Machine-learning estimates for materials that may not exist:

We ran ML-r²SCAN with HSE06 band edges on Fe on Tb's site in TbFe2O4Br in P4/mmm (in the growth that favours it most) (remark: further charges may be stable) and found that its formation energy (E<sub>F</sub> = E<sub>g</sub>/2) is 1.6 eV.
When ScNbMoW in Imm2 is calculated with ML-DFT-r2SCAN, the formation energy from the elements is 0.0 eV/atom.
When (Sc,V)O<sub>x</sub>-inserted amorphous SiO<sub>2</sub>/HfO<sub>2</sub> (inserted cations: 50% Sc, 50% V) is calculated with ML-DFT-r2SCAN (remark: a learned potential made the glass; this method failed a lab check; the HfO2 is largely crystalline), the change in threshold voltage is -0.16 V.
When schafarzikite-type CoSb<sub>2</sub>O<sub>4</sub> is calculated with ML-DFT-HSE06, the predicted E<sub>gap</sub> is 2.9 eV.
We ran ML-DFT-HSE06 on Rb<sub>2</sub>Tl<sub>2</sub>GeO<sub>4</sub> in C2/m and found that its predicted E<sub>gap</sub> is 2.8 eV.
We ran ML-DFT-r2SCAN on the ZnPaNbO<sub>6</sub> (010) surface in Cm and found that its r2SCAN E<sub>ad</sub>(H<sub>2</sub>O) is -1.3 eV.
When Pm-3m Ti3InN(100) on C2/c CaAl4O7(110) is calculated with ML-r²SCAN+rVV10 with HSE06 band edges (remark: this method failed a lab check), the electron injection barrier is 1.4 eV.
We ran ML-r²SCAN+rVV10 on RbTbSe<sub>2</sub> (10-14) on a MgSiAs<sub>2</sub> (001) substrate (remark: this method failed a lab check) and found that its interfacial work of separation is 0.6 J m-2.
When the crystalline VTaN<sub>2</sub>/a-ZrO<sub>2</sub> interface is calculated with ML-DFT-r2SCAN (remark: a learned potential made the glass; this method failed a lab check), the EWF is 3.6 eV.
When Ca<sub>4</sub>Sn<sub>2</sub>Se<sub>9</sub> in Pbam is calculated with ML-r²SCAN+rVV10, the electron effective mass m* is 0.5 m0.
When Bi<sub>4</sub>V<sub>2</sub>O<sub>11</sub> in C2 is calculated with ML-DFT-r2SCAN, the bulk modulus B<sub>0</sub> is 49 GPa.
We ran ML-DFT-r2SCAN on a film of NiGe on AlGaAs<sub>2</sub> (110) and found that its interface energy per unit area is 1.1 J m-2.